Sc3CoGe3 [C2/m], neutral missing Ge atom (v_Ge), germanium-rich environment; ML-DFT (r2SCAN); E_form: 2.51 eV
RaFeTeO6 [P312], neutral missing O atom (v_O), oxygen-rich environment; ML-DFT (r2SCAN); E_form: 1.64 eV
ScCu4P3 [P4/nmm], neutral missing Cu atom (v_Cu), copper-rich environment; ML-DFT (r2SCAN); E_form: -0.12 eV
Fe2SeO6 [P42/mnm], neutral missing O atom (v_O), oxygen-rich environment; ML-r2SCAN+rVV10; E_form: 2.13 eV
Sn3MoO6 [C2/c], neutral missing Sn atom (v_Sn), tin-rich environment; ML-r2SCAN+rVV10; E_form: 2.77 eV
In4Ir6O19 [I23], neutral missing O atom (v_O), oxygen-rich environment; ML-DFT (r2SCAN); E_form: 2.09 eV
La3YSn4O14 [R-3m], neutral La vacancy, La-rich; ML-DFT (r2SCAN); E_form: 14.09 eV
BiAsSe3 [Fddd], neutral missing Se atom (v_Se), selenium-rich environment; ML-DFT (r2SCAN); E_form: 1.25 eV
YPdIn4 [Cmcm], neutral missing In atom (v_In), indium-rich environment; ML-DFT (r2SCAN); E_form: 0.80 eV
C15H17N3O3 [P-1], neutral missing N atom (v_N), nitrogen-rich environment; ML-DFT (r2SCAN); E_form: 1.09 eV
Mo6Ni3GaN2 [C2], neutral N vacancy, N-rich; ML-DFT (r2SCAN); E_form: 1.56 eV
Ba12Ti3Re6MoO38 [R-3m], neutral missing Ti atom (v_Ti), titanium-rich environment; ML-r2SCAN+U; E_form: 6.72 eV
Ti2GeO6 [I41/a], neutral missing O atom (v_O), oxygen-rich environment; ML-DFT (r2SCAN); E_form: 3.80 eV
SrCaGa2 [Cmcm], neutral missing Sr atom (v_Sr), strontium-rich environment; ML-DFT (r2SCAN); E_form: 2.26 eV
Li2TiTeO6 [R3], neutral O vacancy, O-rich; ML-DFT (r2SCAN); E_form: 2.68 eV
BaAg4S4 [I4/m], neutral Ag vacancy, Ag-rich; ML-DFT (r2SCAN); E_form: 0.84 eV